tetragonal TaVRu2 (space group P4/mmm) by ML-r2SCAN -> mean linear CTE at 300 K 7.0 ×10⁻⁶ K⁻¹
rhombohedral Sc7W7O30 (space group R-3) by ML-r2SCAN+U -> mean linear CTE at 300 K 4.5 ×10⁻⁶ K⁻¹